Calculated results with some random noise added

According to approximate HSE06, Zr substituting for Al immediately neighbouring one Hf atom in place of a host Al atom in wurtzite AlN (remark: at or just beyond a band edge in HSE06) has a transition level below conduction band (-1/-2) of -0.11 eV. According to approximate HSE06, the nearest-neighbour pair of substitutional Mg on the Ga site and Sc at a site normally held by Ga in α-GaN has a transition level above valence band (0/-1) of -0.27 eV. According to approximate HSE06, Cl at a Se site paired with a H interstitial in 2H-WSe2 (P63/mmc) has a charge-conserving binding energy for Cl_Se(0) + H_i(0) → Cl_Se–H_i(0) of 0.68 eV. At the approximate r2SCAN level, the H interstitial in Mo (bcc) shows a rate-limiting migration barrier (in all three dimensions) of 0.65 eV. According to approximate HSE06, the C_Si-V_O pair in α-quartz SiO2 (remark: C_Si–v_O(0) may not be converged; C_Si–v_O(0) has rearranged away from the named sites) has a E_B (neutral) of 0.72 eV. At the approximate HSE06 level, the 1NN complex of one S atom in place of a host Ge atom with one Si atom in place of a host Ge atom in diamond-cubic Ge (Fd-3m) shows a binding energy with pair and constituents neutral of -0.16 eV. According to approximate HSE06, the La_Hf-Ta_Hf pair in Hf0.5Zr0.5O2 in hafnia's polar orthorhombic form, with Hf and Zr in alternate (001) planes (remark: some electrons of La_Hf–Ta_Hf(-3) may be the host's own; some electrons of La_Hf–Ta_Hf(-4) may be the host's own) has a (-3/-4) level measured from the valence band maximum of 5.04 eV. According to approximate HSE06, substitutional Ca on the Zr site adjacent to Y substituting for Zr in monoclinic ZrO2 (P21/c) (remark: the host may rearrange around Ca_Zr–Y_Zr(0); the host may rearrange around Ca_Zr–Y_Zr(-1)) has a ε(0/-1) − E_V of 0.81 eV.